{"formula": "W3GaC2", "sg": "Cmcm", "xc": "ML-DFT-r2SCAN", "F_vib(1000 K) [meV/atom]": -280}
{"formula": "tetragonal NbAs(103)/cubic NbO(100), fit 2", "xc": "ML-r2SCAN+rVV10", "contact potential difference Φ(NbAs) − Φ(NbO) [eV]": 1.61}
{"formula": "AlTiNbO6", "sg": "P21212", "xc": "ML-DFT-r2SCAN", "crystal binding energy relative to isolated atoms [eV per atom]": 6.69}
{"formula": "BaSr4Ni", "sg": "C2/c", "xc": "ML-DFT-r2SCAN", "optical reflectivity R at 450 nm [%]": 50.6}
{"formula": "As2Te2S", "sg": "Pnma", "case": "(110) slab, from the bulk band edges", "xc": "ML-DFT-HSE06", "E_vac − E_CBM [eV]": 4.39}
{"formula": "Cs2U2ZrSe6", "sg": "C2/m", "xc": "ML-r2SCAN+rVV10", "spin polarization P at the Fermi energy [%]": 99}
{"formula": "Fe2WSn", "sg": "P4/mmm", "xc": "ML-DFT-r2SCAN", "spectral width of the indefinite-permittivity range [eV]": 0.000}
{"formula": "Mg2Ga4Zn3", "sg": "C2/m", "xc": "ML-DFT-r2SCAN", "optical reflectivity R at 633 nm [%]": 78.9}